Estimated by a model fitted to DFT

compound; space group; system; theory; remark; result
HfO2 (hafnium oxide); Pca21; C-H pair (C_{Hf}–H_{i}); estimated HSE06 hybrid DFT; shallow levels aren't counted; charge-state transition level (−5/−3) referenced to the VBM 5.34 eV
monoclinic ZrO2; P21/c; Hf on Zr's site next to Na on Zr's site; estimated HSE06 hybrid DFT; shallow levels aren't counted; charge-state transition level (−1/+1) referenced to the VBM 0.71 eV
4H-silicon carbide; P63mc; Zn-Fe pair (Zn_{C}–Fe_{i}); ML-estimated HSE06 hybrid DFT; shallow levels aren't counted; charge-state transition level (0/+1) referenced to the VBM 0.89 eV